Please note that all values here are machine-learned estimates of the indicated method's results, not actual calculations or measurements. Some random noise has been added.

The short answer is that the surrogate HSE06 binding energy (cost of moving the two defects far apart, all species neutral) for the Br_Se substitutional defect next to the Ru interstitial in ZnSe is about 0.3 eV.
For a system consisting of the V_C defect in diamond after capturing a single F interstitial, the surrogate HSE06 pair stabilization energy (energy saved by combining two neutral defects into a neutral complex) is 9.34 eV.
We report the surrogate HSE06 neutral-pair binding energy (positive when the pair is more stable than its separate neutral parts) for Cl occupying one As site directly beside the Na_i defect in zinc-blende AlAs as 0.7 eV.
For a system consisting of TaN(001) (rock salt structure) covered first with C at an areal density of 4.2 nm^-2 and then with Ir(111) (remark: not checked against measurements), the surrogate r2SCAN relaxed film-substrate work of separation is about 3.11 J/m².
The surrogate HSE06 result for the association energy (energy released on pairing, with all species neutral) of the first-neighbour pair formed by the Na interstitial and a substitutional Cd atom in Ge is 2.0 eV.
